Estimated by a model fitted to DFT

Crystal  Method  Work of separation [J/m²]
Sr<sub>2</sub>TiO<sub>4</sub>(001) (I4/mmm)/Sr<sub>2</sub>Ge(100) (Pnma)  ML-estimated r2SCAN+rVV10  0.66
KAgO(101) (I4/mmm)/MgNb<sub>2</sub>O<sub>6</sub>(100) (Pbcn)  ML-estimated r2SCAN+rVV10  1.27
P63/mmc Mg(10-10) on P4/mmm CuAu(110)  ML-estimated r2SCAN+rVV10  2.56
R-3c Zr3O(0001) on R-3m Bi4Se3(0001)  ML-estimated r2SCAN+rVV10  2.94